Neural-network predictions for known or invented materials (not simulated directly):

compound & method & remark & result \\
\hline
film of amorphous Mg0.6Sc0.4O1.2 on GaN & ML-r²SCAN with hybrid band edges & a learned potential made the glass; this method failed a lab check & ΔE_c (Mg0.6Sc0.4O1.2 relative to GaN) 1.37 eV \\
film of amorphous Ti0.6Zr0.4O1.71N0.19 on Si & ML-r²SCAN with hybrid band edges & a learned potential made the glass; this method failed a lab check & ΔE_c (Ti0.6Zr0.4O1.71N0.19 relative to Si) 0.18 eV \\